Surrogate-model predictions

{"compound": "monoclinic ZrO2", "space_group": "P21/c", "system": "Si on Zr's site next to interstitial Co", "method": "surrogate HSE", "remark": "shallow levels aren't counted", "(1+/2+) level's depth below the conduction band minimum [eV]": 2.49}